ML-DFT (r2SCAN) predicts that amorphous Al54S46 oxynitride with 20% N (remark: a learned potential made the glass) has a formation energy of -2.33 eV atom⁻¹. ML-DFT (r2SCAN) predicts that Mg$_{0.41}$Si$_{0.29}$Al$_{0.2}$La$_{0.1}$O$_{1.44}$ glass (remark: a learned potential made the glass) has a formation energy of -3.07 eV atom⁻¹. ML-DFT (r2SCAN) gives amorphous Si72Mg15Ti13 oxide (remark: a learned potential made the glass) a formation energy of -2.93 eV atom⁻¹. ML-DFT (r2SCAN) gives silicon aluminum yttrium oxynitride glass (Al/(Si+Al+Y) = 0.16, Y/(Si+Al+Y) = 0.02, N/(N+O) = 0.2) (remark: a learned potential made the glass) a formation energy of -2.51 eV atom⁻¹.